Surrogate-model predictions

cubic LiGa(111)/cubic sodium chloride (100) junction / ML-estimated r²SCAN+rVV10 (remark: this method failed a lab check: work of separation) / work of interfacial separation 0.4 J m⁻²
Fd-3m NdPt2(100) on P4/mmm TiAl(110) / ML-estimated r²SCAN+rVV10 / work of interfacial separation 3.65 J m⁻²
P4/mmm NbIr(100) on I4/mcm Ta2B(001) / ML-estimated r²SCAN+rVV10 / work of interfacial separation 5.82 J m⁻²
cubic niobium nitride (100)/orthorhombic platinum dioxide (100) junction / ML-estimated r²SCAN+rVV10 (remark: this method failed a lab check: work of separation) / work of interfacial separation 3.99 J m⁻²
tetragonal TiAlN2(001) [rock salt (100)]/tetragonal NbIr(101) junction / ML-estimated r²SCAN+rVV10 / work of interfacial separation 3.67 J m⁻²
hexagonal indium nitride (10-10)/tetragonal magnesium germanium arsenide (100) junction / ML-estimated r²SCAN+rVV10 / work of interfacial separation 1.57 J m⁻²
C2/m NbAs2(20-1) on P63/mmc Nb2GaC(0001) / ML-estimated r²SCAN+rVV10 / work of interfacial separation 3.94 J m⁻²
P4/nmm InBi(102) on I-42d CuBSe2(110) / ML-estimated r²SCAN+rVV10 (remark: this method failed a lab check: work of separation) / work of interfacial separation 0.43 J m⁻²